# Surrogate-model predictions for possibly hypothetical materials

Calculations on SrPd5Bi2 (Immm) with ML-r²SCAN yield a plasmonic quality −ε1/ε2 at 633 nm of 0.3.